These calculated values have been blurred a little, so none is exact.

Note that the approximate HSE06 hybrid DFT (+/0) level relative to the valence band maximum for a complex of aluminum-site silicon and aluminum-site zirconium in 2H-aluminium nitride is about 4.19 eV.
The approximate HSE06 hybrid DFT value of the metastable (3−/4−) level relative to the valence band maximum for a lanthanum–oxygen divacancy in hexagonal lanthanum(III) oxide is 5.4 eV.
Using approximate HSE06 hybrid DFT, we find that the (4−/5−) level relative to the valence band maximum for a vacancy of Si next to interstitial O in β-Si3N4 (P63/m) (remark: v_Si–O_i(-4) may not be converged; the host may rearrange around v_Si–O_i(-5); v_Si–O_i(-5) may not be converged; v_Si–O_i can rearrange into a lower defect) is 3.95 eV.
The approximate PBE0 prediction for the acceptor ionization energy (0/−) of a complex of aluminum-site hafnium and aluminum-site hafnium in w-aluminium nitride is about 4.99 eV.
Estimated ΔE_seg (In0.25Ga0.75N bulk → interface) for As substituting for N at the In0.25Ga0.75N/GaN(0001) heterointerface (0.71×10¹⁴ atoms/cm²) (approximate r2SCAN meta-GGA): about -0.08 eV.
System: argon interstitial migration in cubic boron monoarsenide (F-43m, #216, zinc-blende, neutral); functional: approximate r2SCAN meta-GGA; energy barrier for three-dimensional migration: about 2.0 eV.
For a complex of sulfur-site selenium and molybdenum-site tungsten in 2H-molybdenum(IV) sulfide, the approximate HSE06 hybrid DFT Eb (neutral defects, positive means attraction) is 0.06 eV.
Approximate PBE0 predicts the (+/0) level relative to the valence band maximum for a complex of hafnium-site strontium and hafnium-site zirconium in monoclinic hafnium dioxide (P21/c, #14) (remark: the host may rearrange around Sr_Hf–Zr_Hf(+1)) to be about 1.04 eV.
The table lists the approximate r2SCAN+rVV10 with HSE06 band edges CBM of the top layer relative to the bottom layer for monolayer GeH stacked on monolayer MgPSe3 as 0.53 eV.
Evaluating the segregation energy normalized by the number of defects for the Σ13(510) Cu GB (form II) with V_Cu at the tight site with approximate r2SCAN (VASP, on a learned potential's structure, cutoff ev: 450, grain ang: 12.5, mesh ang: 32, relaxed ang: 9) gives -1.21 eV.
We report the approximate r2SCAN meta-GGA maximum E_saddle among steps that move the dopant for Al migration by the vacancy mechanism in SnO2 (P42/mnm, rutile, on Sn's site, paired with a vacancy of Sn, charge -5) (remark: The guest and the vacancy have formal charges of one sign, so they may repel, and be kept together only by the definition) as 1.54 eV.
Checked the approximate r2SCAN+rVV10 with HSE06 band edges CBM of the film relative to the substrate for WO3(001) on a Bi4Ge3O12(100) substrate and got about -4.7 eV.
In the case of monolayer PtTeSe stacked on monolayer SnS, the CBM of the top layer relative to the bottom layer from approximate r2SCAN+rVV10 with HSE06 band edges is -0.84 eV.
